Properties predicted by machine learning for known or invented materials:

ML-r2SCAN+rVV10 run on amorphous Sr60N40 oxynitride with 67% N (remark: a learned potential made the glass) finished: E_form = -1.67 eV per atom
ML-r2SCAN with HSE06 band edges run on La2Ni3/Si(110) Schottky junction, with Be segregated at the interface (remark: this method failed a lab check) finished: barrier height Φ_Bn = 0.53 eV
ML-r2SCAN meta-GGA run on Hf4MoPd3 in P4/mmm finished: plasma frequency = 4.49 eV
ML-r2SCAN+rVV10 run on monoclinic NbAs2(001)/tetragonal Si3Ge(112) [diamond structure (110)] (remark: this method failed a lab check) finished: work of separation per unit area = 2.72 J/m²
ML-r2SCAN+rVV10 run on MoO2Cl2·H2O in #31 finished: conduction-band effective mass = 4.0 m_e
ML-RPBE run on Mg2SiZn3(10-12) surface in #187 finished: DFT (RPBE) adsorption energy for N* = -0.16 eV
ML-r2SCAN+rVV10 run on tetragonal Zr2Ni(110)/orthorhombic Co2Si(100) (remark: this method failed a lab check) finished: work of separation per unit area = 5.58 J/m²
ML-RPBE run on silver gold germanide (Ag4Au5Ge) in #123, (001) facet finished: DFT (RPBE) adsorption energy for H* = 0.32 eV
ML-r2SCAN+rVV10 run on perfluoroammonium tetrafluoroborate ((NF4)(BF4)) in #57 finished: conduction-band effective mass = 3.9 m_e
ML-r2SCAN+rVV10 with HSE06 band edges run on Li(110)/Si2N2O(010) interface finished: barrier height Φ_Bn = 3.01 eV
ML-r2SCAN+rVV10 run on Pb6CuTi5O17 in P4mm, (110) surface finished: ionization potential = 5.45 eV
ML-HSE06 hybrid DFT run on francium sodium scandium chloride (Fr2NaScCl6) in #225 finished: predicted VBM–CBM gap = 5.52 eV
ML-GW (G₀W₀@r2SCAN) run on CdGaSbO in R3m finished: predicted VBM–CBM gap = 0.38 eV
ML-r2SCAN+rVV10 run on barium selenide (Ba6Se5) in #12 finished: compression modulus = 32.4 GPa
ML-r2SCAN+rVV10 with HSE06 band edges run on Fm-3m VN(100) on I-42d CdGeAs2(100) (remark: this method failed a lab check) finished: barrier height Φ_Bn = 0.15 eV
ML-r2SCAN meta-GGA run on glassy Hf0.56Zr0.36Ti0.08O2 (remark: a learned potential made the glass) finished: static dielectric constant ε_0 = 21.4